ML estimates for known or invented materials

According to ML-r2SCAN with HSE06 band edges, an YTe contact on Ge(110) (remark: this method failed a lab check) has a Schottky barrier Φ_n of 0.65 eV.
According to ML-r2SCAN with HSE06 band edges, a La4Rh3 contact on Ge(111) (remark: this method failed a lab check) has a Schottky barrier Φ_n of 0.42 eV.
According to ML-r2SCAN with HSE06 band edges, a Rh2Sn contact on 6H-SiC(0001) (remark: this method failed a lab check) has a Schottky barrier Φ_n of 1.19 eV.
According to ML-r2SCAN with HSE06 band edges, a V3Pd contact on GaAs(100) (remark: this method failed a lab check) has a Schottky barrier Φ_n of 0.69 eV.
At the ML-r2SCAN with HSE06 band edges level, LaH2 on ZnS(110) (remark: this method failed a lab check) shows a Schottky barrier Φ_n of 0.77 eV.
At the ML-r2SCAN with HSE06 band edges level, an Y2Au contact on β-Ga2O3(-201) (remark: this method failed a lab check) shows a Schottky barrier Φ_n of -0.23 eV.
At the ML-r2SCAN with HSE06 band edges level, NiSb2 on diamond(110) (remark: this method failed a lab check) shows a Schottky barrier Φ_n of 4.13 eV.
According to ML-r2SCAN with HSE06 band edges, a MgAg contact on Si(110) (remark: this method failed a lab check) has a Schottky barrier Φ_n of 0.58 eV.